- Pt3Au5 (Cmmm), (112) surface: ML-GGA-PBEsol workfunction 5.50 eV